According to ML-DFT-r2SCAN, Ti$_3$AgZn$_4$ (space group No. 47) has a plasmonic FOM (−Re ε/Im ε) at 633 nm of 0.11.
According to ML-DFT-r2SCAN, CoTiCr$_3$O$_{10}$ (space group No. 160) has an atomic volume of 10.5 Å3/atom.
At the ML-DFT-r2SCAN level, ReAl$_2$Sn (space group No. 14) shows a volumetric mass density of 8.03 g/cm3.
According to ML-r2SCAN+U, Ba$_3$MnTi$_2$O$_9$ (space group No. 164) has a bulk modulus (K) of 176 GPa.
According to ML-DFT-r2SCAN, La$_2$Ni$_7$Pt$_2$ (space group No. 12) has a N(E$_F$) with SOC of 0.74 per eV per atom.
According to ML-DFT-r2SCAN, Sr2(BO3)(OH) (space group P21) (at 300 K) has a median lifetime of heat-carrying phonons of 4.05 ps.
At the ML-r2SCAN+rVV10 level, MnRu$_2$O$_6$ (space group No. 12) shows an atomic volume of 10.5 Å3/atom.
According to ML-DFT-r2SCAN, Ca$_2$AgSn$_7$ (space group No. 115) has a color coordinate L* of 82.9.